Output of a DFT surrogate (not calculations)

ML-DFT (r2SCAN) run on solid solution of oxygen in silver at a temperature of 700 K finished: free energy of segregation to grain boundaries = -0.34 eV
ML-DFT (r2SCAN) run on Be in Ta at 400 K finished: free energy of segregation to grain boundaries = -1.72 eV
ML-DFT (r2SCAN) run on Cr in Ti at 500 K finished: free energy of segregation to grain boundaries = -0.18 eV
ML-DFT (r2SCAN) run on solid solution of thallium in aluminum at a temperature of 800 K finished: free energy of segregation to grain boundaries = -0.74 eV
ML-DFT (r2SCAN) run on V in Ni at 450 K finished: free energy of segregation to grain boundaries = -0.20 eV
ML-DFT (r2SCAN) run on Cr in Ni at 800 K finished: free energy of segregation to grain boundaries = -0.18 eV
ML-DFT (r2SCAN) run on solid solution of palladium in tantalum at a temperature of 750 K finished: free energy of segregation to grain boundaries = -0.52 eV
ML-DFT (r2SCAN) run on Pd in Ir at 600 K finished: free energy of segregation to grain boundaries = -0.34 eV
ML-DFT (r2SCAN) run on solid solution of antimony in rhodium at a temperature of 700 K finished: free energy of segregation to grain boundaries = -0.66 eV
ML-DFT (r2SCAN) run on Fe in Cu at 600 K finished: free energy of segregation to grain boundaries = -0.15 eV
ML-DFT (r2SCAN) run on Bi in Cu at 900 K finished: free energy of segregation to grain boundaries = -1.00 eV
ML-DFT (r2SCAN) run on solid solution of potassium in cobalt at a temperature of 800 K finished: free energy of segregation to grain boundaries = -1.85 eV
ML-DFT (r2SCAN) run on solid solution of rhenium in molybdenum at a temperature of 500 K finished: free energy of segregation to grain boundaries = -0.33 eV
ML-DFT (r2SCAN) run on solid solution of oxygen in copper at a temperature of 750 K finished: free energy of segregation to grain boundaries = -0.81 eV
ML-DFT (r2SCAN) run on solid solution of iodine in copper at a temperature of 400 K finished: free energy of segregation to grain boundaries = -1.32 eV
ML-DFT (r2SCAN) run on solid solution of antimony in molybdenum at a temperature of 800 K finished: free energy of segregation to grain boundaries = -1.09 eV
ML-DFT (r2SCAN) run on solid solution of cadmium in platinum at a temperature of 850 K finished: free energy of segregation to grain boundaries = -0.18 eV
ML-DFT (r2SCAN) run on solid solution of selenium in aluminum at a temperature of 550 K finished: free energy of segregation to grain boundaries = -0.91 eV
ML-DFT (r2SCAN) run on solid solution of hydrogen in copper at a temperature of 500 K finished: free energy of segregation to grain boundaries = -0.22 eV
ML-DFT (r2SCAN) run on solid solution of strontium in nickel at a temperature of 900 K finished: free energy of segregation to grain boundaries = -2.15 eV
ML-DFT (r2SCAN) run on solid solution of sulfur in platinum at a temperature of 900 K finished: free energy of segregation to grain boundaries = -1.14 eV
ML-DFT (r2SCAN) run on Ge in Cu at 900 K finished: free energy of segregation to grain boundaries = -0.37 eV
ML-DFT (r2SCAN) run on solid solution of hydrogen in tantalum at a temperature of 550 K finished: free energy of segregation to grain boundaries = -0.62 eV
ML-DFT (r2SCAN) run on solid solution of tin in molybdenum at a temperature of 650 K finished: free energy of segregation to grain boundaries = -0.92 eV